Calculated results with some random noise added

Formula & System & Method & Remark & Position of the -1/-2 level above the VBM [eV] \\
\hline
β-Ga2O3 & vacant gallium site & approximate HSE06 & the host may rearrange around v_Ga(-2); v_Ga can rearrange into a lower defect & 2.2 \\